Machine-learning estimates, not calculations

## R-3c LaAlO3(0001) on P-6m2 InSe(0001)
ML-r²SCAN+rVV10 results
work of separation: 0.3 J m-2

## RbLuO$_2$(0001)/SrZnO$_2$(100)
ML-r²SCAN+rVV10 results
work of separation: 0.5 J m-2

## YCo$_5$(11$\bar{2}$1)/TaNi$_3$(010)
ML-r²SCAN+rVV10 results
work of separation: 4.8 J m-2

## hexagonal MoTe$_2$(0001)/Bi$_2$Se$_3$(0001)
ML-r²SCAN+rVV10 results
work of separation: 0.3 J m-2

## cubic BaO (100)/cubic Rb2PtCl6 (110) stack
ML-r²SCAN+rVV10 results
work of separation: 0.3 J m-2

## ZrC(100)/Fe$_2$B(001)
ML-r²SCAN+rVV10 results
work of separation: 3.6 J m-2

## P21/m TaSe3(001) on F-43m SiC(110)
ML-r²SCAN+rVV10 results
remark: this method failed a lab check: work of separation
work of separation: 1 J m-2

## TaSb$_2$(10$\bar{1}$)/Ta$_2$N(11$\bar{2}$$\bar{1}$)
ML-r²SCAN+rVV10 results
work of separation: 2.2 J m-2

## Pm-3m YAg(110) on F-43m ZnSe(110)
ML-r²SCAN+rVV10 results
remark: this method failed a lab check: work of separation
work of separation: 1.7 J m-2

## Pnnm NiSb2(101) on Fd-3m Si(110)
ML-r²SCAN+rVV10 results
remark: this method failed a lab check: work of separation
work of separation: 1.8 J m-2

## Fm-3m LaMg3(110) on Ia-3 Dy2O3(110)
ML-r²SCAN+rVV10 results
remark: this method failed a lab check: work of separation
work of separation: 1.6 J m-2

## YPt$_3$(110)/RbF(100)
ML-r²SCAN+rVV10 results
remark: this method failed a lab check: work of separation
work of separation: 0.9 J m-2